## BaCu₃O₄ (Cmmm, no. 65)
ML-DFT-r2SCAN results
average electron effective mass: 1.56 m₀

## LuCoGeO5 (Pbam)
ML-HSE06+SOC results
average electron effective mass: 1.66 m₀

## Rb₃HTe₂O₈ (C2/c, no. 15)
ML-DFT-r2SCAN results
average electron effective mass: 0.64 m₀

## CO(CrO4) (P212121), carriers: electrons
ML-HSE06 with spin-orbit coupling where it matters, over all directions results
average electron effective mass: 5.9 m₀

## FrAcZnPo₃ (R3̄m, no. 166)
ML-r2SCAN+rVV10 results
average electron effective mass: 0.166 m₀

## Rb₃Fe₂GaO₆ (P2₁, no. 4)
ML-DFT-r2SCAN results
average electron effective mass: 7.7 m₀

## Li₃GaHo₂O₆ (P3̄m1, no. 164)
ML-DFT-r2SCAN results
average electron effective mass: 0.51 m₀

## Ni₂ZrO₅ (R3̄m, no. 166)
ML-r2SCAN+U results
average electron effective mass: 1.76 m₀

## Rb4OsO4 (I4/m)
ML-DFT-r2SCAN results
average electron effective mass: 21.4 m₀

## KRb₃Al₄H₄O₆ (C2, no. 5)
ML-DFT-r2SCAN results
average electron effective mass: 0.66 m₀

## Si₁₃H₁₁Ta₃O₇ (P2₁, no. 4)
ML-r2SCAN+rVV10 results
average electron effective mass: 2.26 m₀

## NaGdHgS₃ (Cmcm, no. 63)
ML-r2SCAN+rVV10 results
average electron effective mass: 0.35 m₀

## C₁₀H₁₈CaCl₂Ta₂O₄ (P2₁/c, no. 14)
ML-r2SCAN+rVV10 results
average electron effective mass: 17.8 m₀

## K₂CeGd₄Mg₅O₁₄ (P1̄, no. 2)
ML-DFT-r2SCAN results
average electron effective mass: 48 m₀

## Rb2YAlPo4 (P3m1)
ML-r2SCAN+rVV10 results
average electron effective mass: 0.31 m₀

## GaBeFI₄ (C2/m, no. 12)
ML-r2SCAN+rVV10 results
average electron effective mass: 0.79 m₀

## Pa₄MnCu₄NiO₁₆ (P2₁/m, no. 11)
ML-r2SCAN+U results
average electron effective mass: 7.8 m₀

## lead tetraborate (PbB₄O₇) (Pmn2₁, no. 31)
ML-r2SCAN+rVV10 results
average electron effective mass: 0.69 m₀

## TlCaInBr₆ (P3̄1c, no. 163)
ML-r2SCAN+rVV10 results
average electron effective mass: 0.89 m₀

## K₂CaV₂O₇ (C2/c, no. 15)
ML-DFT-r2SCAN results
average electron effective mass: 9.3 m₀

## K₃Ho₂Br₉ (R3̄c, no. 167)
ML-r2SCAN+rVV10 results
average electron effective mass: 3.3 m₀

## Cs₃(AsF₆)F (P4/mbm, no. 127)
ML-r2SCAN+rVV10, without spin-orbit coupling, over all directions results
average electron effective mass: 15.1 m₀

## K6Zr3Al4Ga2Se18 (C2/m)
ML-r2SCAN+rVV10 results
average electron effective mass: 1.10 m₀

## Sr₅AlGaSiP₄ (P1̄, no. 2)
ML-r2SCAN+rVV10 results
average electron effective mass: 0.63 m₀